Estimates for ideal, clean interfaces

| Compound | Theory | Remark | W$_{sep}$ [J/m^2] |
|---|---|---|---|
| cubic RhSi(100)/orthorhombic RuB$_{2}$(001) stack | ML-r²SCAN+rVV10 | - | 3.73 |
| cubic Co$_{2}$MnGe(111)/orthorhombic CaAg(001) stack | ML-r²SCAN+rVV10 | - | 2.82 |
| cubic LuMg(100)/orthorhombic Sr$_{3}$As$_{4}$(110) stack | ML-r²SCAN+rVV10 | this method failed a lab check: work of separation | 2.7 |
| tetragonal Ta$_{2}$Ni(211)/tetragonal TaRu(101) stack | ML-r²SCAN+rVV10 | - | 4.99 |